Nd<sub>0.8</sub>Mg<sub>0.2</sub>O<sub>1.2</sub>N<sub>0.13</sub> on GaN by ML-r2SCAN with hybrid band edges (remark: a learned potential made the glass; this method failed a lab check; 4f levels left out) → conduction-band edge of the insulator above that of the semiconductor 1.1 eV
Ti<sub>0.6</sub>Pr<sub>0.4</sub>O<sub>1.8</sub> on 4H-SiC by ML-r2SCAN with hybrid band edges (remark: a learned potential made the glass; this method failed a lab check; 4f levels left out) → conduction-band edge of the insulator above that of the semiconductor -0.2 eV
Gd<sub>2</sub>O<sub>3</sub> on GaN by ML-r2SCAN with hybrid band edges (remark: a learned potential made the glass; this method failed a lab check) → conduction-band edge of the insulator above that of the semiconductor 1.3 eV
Ti<sub>0.8</sub>La<sub>0.2</sub>O<sub>1.63</sub>N<sub>0.18</sub> on GaN by ML-r2SCAN with hybrid band edges (remark: a learned potential made the glass; this method failed a lab check) → conduction-band edge of the insulator above that of the semiconductor 0.6 eV
Si<sub>0.6</sub>B<sub>0.4</sub>N<sub>1.2</sub> on Ga<sub>2</sub>AsSb by ML-r2SCAN with hybrid band edges (remark: a learned potential made the glass; this method failed a lab check) → conduction-band edge of the insulator above that of the semiconductor 2.7 eV
Be<sub>0.8</sub>Al<sub>0.2</sub>O<sub>1.1</sub> on 1L MoTe<sub>2</sub> by ML-r2SCAN with hybrid band edges (remark: a learned potential made the glass; this method failed a lab check) → conduction-band edge of the insulator above that of the semiconductor 2.9 eV
Si<sub>0.9</sub>B<sub>0.1</sub>O<sub>1.19</sub>N<sub>0.51</sub> on GaN by ML-r2SCAN with hybrid band edges (remark: a learned potential made the glass; this method failed a lab check) → conduction-band edge of the insulator above that of the semiconductor 3.6 eV
amorphous Dy0.9Ti0.1O0.94N0.4 on 4H-SiC by ML-r2SCAN with hybrid band edges (remark: a learned potential made the glass; this method failed a lab check; 4f levels left out) → conduction-band edge of the insulator above that of the semiconductor -0.2 eV
Hf<sub>2</sub>Nb<sub>2</sub>O<sub>9</sub> on Ge by ML-r2SCAN with hybrid band edges (remark: a learned potential made the glass; this method failed a lab check) → conduction-band edge of the insulator above that of the semiconductor 1.6 eV
Ho<sub>0.7</sub>Ge<sub>0.3</sub>O<sub>1.65</sub> on Si by ML-r2SCAN with hybrid band edges (remark: a learned potential made the glass; this method failed a lab check; 4f levels left out) → conduction-band edge of the insulator above that of the semiconductor 1.4 eV
SiO<sub>1.71</sub>N<sub>0.19</sub> on 1L WS<sub>2</sub> by ML-r2SCAN with hybrid band edges (remark: a learned potential made the glass; this method failed a lab check) → conduction-band edge of the insulator above that of the semiconductor 2.7 eV
amorphous Y0.8Ta0.2O1.7 on Ge by ML-r2SCAN with hybrid band edges (remark: a learned potential made the glass; this method failed a lab check) → conduction-band edge of the insulator above that of the semiconductor 2.5 eV
SiO<sub>0.8</sub>N<sub>0.8</sub> on SiGe by ML-r2SCAN with hybrid band edges (remark: a learned potential made the glass; this method failed a lab check) → conduction-band edge of the insulator above that of the semiconductor 2.8 eV
Ga<sub>0.6</sub>Y<sub>0.4</sub>O<sub>0.91</sub>N<sub>0.39</sub> on GaN by ML-r2SCAN with hybrid band edges (remark: a learned potential made the glass; this method failed a lab check) → conduction-band edge of the insulator above that of the semiconductor 0.6 eV
Nb<sub>0.9</sub>Sc<sub>0.1</sub>O<sub>2.4</sub> on Si<sub>3</sub>Ge by ML-r2SCAN with hybrid band edges (remark: a learned potential made the glass; this method failed a lab check) → conduction-band edge of the insulator above that of the semiconductor 0.4 eV
Al<sub>0.5</sub>Ho<sub>0.5</sub>O<sub>1.09</sub>N<sub>0.27</sub> on 4H-SiC by ML-r2SCAN with hybrid band edges (remark: a learned potential made the glass; this method failed a lab check; 4f levels left out) → conduction-band edge of the insulator above that of the semiconductor 0.4 eV
Hf<sub>0.7</sub>P<sub>0.3</sub>O<sub>1.31</sub>N<sub>0.56</sub> on 1L MoS<sub>2</sub> by ML-r2SCAN with hybrid band edges (remark: a learned potential made the glass; this method failed a lab check) → conduction-band edge of the insulator above that of the semiconductor 2.0 eV
amorphous Ca0.6Si0.4O1.4 on monolayer MoS2 by ML-r2SCAN with hybrid band edges (remark: a learned potential made the glass; this method failed a lab check) → conduction-band edge of the insulator above that of the semiconductor 3.5 eV
Hf<sub>0.8</sub>Ga<sub>0.2</sub>O<sub>1.9</sub> on 4H-SiC by ML-r2SCAN with hybrid band edges (remark: a learned potential made the glass; this method failed a lab check) → conduction-band edge of the insulator above that of the semiconductor 0.7 eV
In<sub>0.5</sub>Y<sub>0.5</sub>O<sub>1.29</sub>N<sub>0.14</sub> on 4H-SiC by ML-r2SCAN with hybrid band edges (remark: a learned potential made the glass; this method failed a lab check) → conduction-band edge of the insulator above that of the semiconductor -1.6 eV
Hf<sub>0.9</sub>Ca<sub>0.1</sub>O<sub>1.9</sub> on 1L MoS<sub>2</sub> by ML-r2SCAN with hybrid band edges (remark: a learned potential made the glass; this method failed a lab check) → conduction-band edge of the insulator above that of the semiconductor 2.6 eV
N<sub>0.8</sub>Hf<sub>0.2</sub>O<sub>2.4</sub> on 1L MoSe<sub>2</sub> by ML-r2SCAN with hybrid band edges (remark: a learned potential made the glass; this method failed a lab check) → conduction-band edge of the insulator above that of the semiconductor 0.9 eV
Sn<sub>0.8</sub>Al<sub>0.2</sub>O<sub>1.9</sub> on GaN by ML-r2SCAN with hybrid band edges (remark: a learned potential made the glass; this method failed a lab check) → conduction-band edge of the insulator above that of the semiconductor -0.8 eV
amorphous In0.9Ta0.1O1.6 on GaN by ML-r2SCAN with hybrid band edges (remark: a learned potential made the glass; this method failed a lab check) → conduction-band edge of the insulator above that of the semiconductor -1.3 eV